Approximate values from a learned model for materials that may not exist:

Compound  Functional  Electron Schottky barrier [eV]
rhenium(0001)/gallium nitride (10−10) (wurtzite type) interface  ML-r2SCAN+rVV10 with HSE06 band edges  1.24